- Tl2CdSnBr4 (space group C2/m): ML-r2SCAN+rVV10 estimated band gap 1.49 eV
- Ba8Sr8Hf6Sn5Ge5O48 (space group R3): ML-r2SCAN meta-GGA estimated band gap 4.15 eV